Learned estimates of DFT results for materials that may not exist:

compound; functional; remark; ρ [g/cm^3]
ZrO2-SiO2-HfO2-Al2O3 glass (17.7 mol% SiO2, 8.3 mol% HfO2 and 4.2 mol% Al2O3, balance ZrO2); ML-r2SCAN+rVV10; a learned potential made the glass; 5.15
Ti0.86Sc0.14O1.93 glass; ML-r2SCAN+rVV10; a learned potential made the glass; 3.93
La2O3-BaO-Ta2O5 glass (44.1 mol% La2O3 and 2.9 mol% Ta2O5, balance BaO); ML-r2SCAN+rVV10; a learned potential made the glass; 5.93
La0.6Hf0.34Ta0.06OxNy glass (N/(N+O) = 0.1); ML-r2SCAN+rVV10; a learned potential made the glass; 7.39
amorphous Ge21As12Se61Te6; ML-r2SCAN+rVV10; a learned potential made the glass; 4.30
Ga0.84Zr0.08In0.08O1.54 glass; ML-r2SCAN+rVV10; a learned potential made the glass; 5.41
SnO2-Lu2O3-In2O3 glass (24.2 mol% Lu2O3 and 6.5 mol% In2O3, balance SnO2); ML-r2SCAN+rVV10; a learned potential made the glass; 7.62
Ge78Sb22 glass; ML-r2SCAN+rVV10; a learned potential made the glass; 5.56
P2O5/Al2O3-doped SiO2 glass (8.6 mol% P2O5 and 6.3 mol% Al2O3); ML-r2SCAN+rVV10; a learned potential made the glass; 2.28
amorphous Ga60Sn36Ti4 oxide; ML-r2SCAN+rVV10; a learned potential made the glass; 5.82
amorphous Ta57Ti38Nb5 oxide; ML-r2SCAN+rVV10; a learned potential made the glass; 6.28
B7Sc84Si9 glass; ML-r2SCAN meta-GGA; a learned potential made the glass; 3.13
Bi2O3-Al2O3-TiO2 glass (38.7 mol% TiO2 and 20.2 mol% Al2O3, balance Bi2O3); ML-r2SCAN+rVV10; a learned potential made the glass; 6.67
amorphous Si74Ta19Lu7 oxide; ML-r2SCAN+rVV10; a learned potential made the glass; 3.67
amorphous Zr53Sr29Te14La4 oxynitride with 26% N; ML-r2SCAN+rVV10; a learned potential made the glass; 5.17
Zr0.55Al0.27Hf0.18OxNy glass (N/(N+O) = 0.59); ML-r2SCAN+rVV10; a learned potential made the glass; 5.95
SiO2-Y2O3-CaO glass (26.6 mol% Y2O3 and 12.7 mol% CaO, balance SiO2); ML-r2SCAN+rVV10; a learned potential made the glass; 3.76
Ta0.81Si0.19O2.405 glass; ML-r2SCAN+rVV10; a learned potential made the glass; 6.49
B44Co47Zr9 glass; ML-r2SCAN meta-GGA; a learned potential made the glass; 7.32
B44Cu32Ni24 glass; ML-r2SCAN meta-GGA; a learned potential made the glass; 7.15
GeO2-Al2O3-SiO2-ZrO2 glass (17.4 mol% SiO2, 16.3 mol% Al2O3 and 16.3 mol% ZrO2, balance GeO2); ML-r2SCAN+rVV10; a learned potential made the glass; 3.73
Al13Co49Hf13Ta25 glass; ML-r2SCAN meta-GGA; a learned potential made the glass; 11.79
Zr0.92Al0.08OxNy glass (N/(N+O) = 0.28); ML-r2SCAN+rVV10; a learned potential made the glass; 5.43
As27Ge42Se31 glass; ML-r2SCAN+rVV10; a learned potential made the glass; 4.84
Si0.79Ca0.21O1.79 glass; ML-r2SCAN+rVV10; a learned potential made the glass; 2.46
amorphous Al66B12Sr12Si10 oxide; ML-r2SCAN+rVV10; a learned potential made the glass; 3.06
CaO/P2O5/Y2O3-doped SiO2 glass (13.2 mol% CaO, 6 mol% P2O5 and 3.8 mol% Y2O3); ML-r2SCAN+rVV10; a learned potential made the glass; 2.59
B47Nb53 glass; ML-r2SCAN meta-GGA; a learned potential made the glass; 7.24
Al0.64Hf0.23La0.13OxNy glass (N/(N+O) = 0.52); ML-r2SCAN+rVV10; a learned potential made the glass; 5.49
Ge20S22Se40Te18 glass; ML-r2SCAN+rVV10; a learned potential made the glass; 4.08
P2O5-SiO2-Al2O3 glass (26.1 mol% P2O5 and 23.1 mol% Al2O3, balance SiO2); ML-r2SCAN+rVV10; a learned potential made the glass; 2.39
amorphous Hf71Zr15Ta14 oxide; ML-r2SCAN+rVV10; a learned potential made the glass; 8.74